# Neural-network predictions for materials that may not exist (not calculations)

compound, functional, n-type barrier height [eV]
CuPd(110) on a ScN(001) substrate, ML-r2SCAN+rVV10 with HSE06 band edges, 0.07